At the ML-HSE06 level, Ba4NdMn3O12 (R-3m) (remark: 4f levels left out) shows a predicted bandgap energy of 0.00 eV.

At the ML-r2SCAN, quasi-harmonic to first order level, DyZnNi15Ge6 (C2) shows a mean linear thermal expansion coefficient at room temperature from r2SCAN of 12.3 ppm/°C.

According to ML-r2SCAN, the (010) surface of La2ScFeTe6 (P21/c) (from the bulk band edges) has an ionization potential (IP) of 5.06 eV.

At the ML-r2SCAN level, Au2Al2O3S (C2) shows a m_h of 0.80 m0.

According to ML-r2SCAN+rVV10 with HSE06 band edges, cubic HfN(100) on a rhombohedral Ga2O3(0001) substrate, lattice match 3 (remark: this method failed a lab check) has an electron Schottky barrier of 0.18 eV.

According to ML-DD-RSH-CAM, O_N in Ca(N3)2 (Fddd) (remark: further charges may be stable) has a trap level E_t − E_v (+/0) of 2.94 eV.

According to ML-HSE06, Te_i in ordered MgTe0.5Se0.5 (P-4m2) (remark: further charges may be stable) has a trap level E_t − E_v (+/0) of 0.59 eV.

At the ML-HSE06 level, the (110) surface of Rb8ZrMo6O24 (C2/m) (from the bulk band edges) shows an ionization potential (IP) of 7.60 eV.

According to ML-r2SCAN, Zn2Sn3F11 (P-6) has an electron effective mass of 1.85 m0.

At the ML-r2SCAN level, the (102) surface of RbLi2Gd4GaS8 (P4/mmm) (from the bulk band edges) shows an ionization potential (IP) of 4.22 eV.

At the ML-r2SCAN+U level, BaY4Cr4TiO15 (C2/c) shows an electron effective mass of 4.9 m0.

According to an ML model of a dielectric-dependent hybrid + SOC, the AgNbO3/Pb0.5Ba0.5HfO3 interface, strained to LaScO3 (001) (remark: this method failed a lab check) has a VBM of the first layer relative to the second layer of 0.24 eV.

At the ML-r2SCAN+rVV10 with HSE06 band edges level, Pt3Sn(111)/NaF(110) shows an electron Schottky barrier of 3.88 eV.

According to ML-r2SCAN+rVV10, the (21-1) surface of P2S3 (P21/m) (from the bulk band edges) has an ionization potential (IP) of 6.12 eV.

At the ML-HSE06 + SOC level, the Ga0.8125In0.1875As/Ga0.125Al0.875As interface, strained to GaAs (001) (remark: this method failed a lab check) shows a CBM of the second layer relative to the first layer of 0.36 eV.

According to ML-r2SCAN+rVV10, monolayer Bi2Se3 on a TaN(110) electrode has a work of adhesion W_adh for rigid separation of 4.51 J/m2.

At the ML-r2SCAN+rVV10 with HSE06 band edges level, tetragonal Pt3Ge(112) on a TiO2(110) [P42/mnm] substrate, lattice match 2 (remark: this method failed a lab check) shows an electron Schottky barrier of 0.54 eV.

At the ML-r2SCAN+rVV10 level, CaMgSn2Te4 (P4mm) shows an electron effective mass of 0.178 m0.

At the ML-GW (G0W0 from r2SCAN) level, LiGeS2 (P-1) shows a predicted bandgap energy of 3.48 eV.

According to ML-r2SCAN, CaCdSeS (P3m1) has an electron effective mass of 0.239 m0.

At the ML-r2SCAN+rVV10 level, orthorhombic Sr2Sn(001) deposited on hexagonal BN(0001) (remark: this method failed a lab check) shows a work of separation W_sep of 0.28 J/m2.

At the ML-r2SCAN level, the Re3B–Ge(001) interface shows an interface energy of 1.79 J/m2.

According to ML-HSE06, on the structure from r2SCAN+rVV10, ScPS3 (P21/m) has an ion-clamped dielectric constant from the HSE06 hybrid functional of 6.58.

At the ML-r2SCAN with HSE06 band edges level, the TiZn2–AlGaN2(000-1) interface (remark: this method failed a lab check) shows an electron Schottky barrier of 1.69 eV.